Estimated by a model fitted to DFT

formula	system	method	result
4H-SiC	complex of F in place of one C atom and interstitial Be	ML-predicted HSE06	binding energy of the complex formed via F_C(-1) + Be_i(0) → F_C–Be_i(-1) 2.37 eV
theta-Al2O3	Na on Al's site next to Si on Al's site	estimated HSE06	binding energy of the 0 complex 0.81 eV
diamond cubic Si	P on Si's site next to interstitial Ni	surrogate HSE06	energy lowering upon pairing, P_Si(+1) + Ni_i(0) → P_Si–Ni_i(+1) -0.08 eV
monoclinic HfO2	V_O defect in the first coordination shell of an extra N atom between lattice sites	ML-estimated HSE06	binding energy of the pair in charge state +4 -0.22 eV
monoclinic Ga2O3	Sn_Ga-F_i pair	ML-estimated HSE06	neutral binding energy 3.43 eV
wurtzite GaN	nearest-neighbour configuration of O at a site normally held by N and Hf at a site normally held by Ga	ML-predicted HSE06	binding energy for Hf_Ga(+1) + O_N(+1) → Hf_Ga–O_N(+2) -0.52 eV